Estimates from a network trained on simulations for possibly hypothetical materials:

## Au3Rh (space group P63/mmc, hexagonal)
ML-r2SCAN results
interband ε2 (0.5 eV): 79

## AgMnZn2 (space group P4/mmm, tetragonal)
ML-r2SCAN results
interband ε2 (0.5 eV): 62

## Ti3Al10Cu (space group P3m1)
ML-r2SCAN results
interband ε2 (0.5 eV): 63

## LaMg3Ru (space group P21/m, monoclinic)
ML-r2SCAN results
interband ε2 (0.5 eV): 80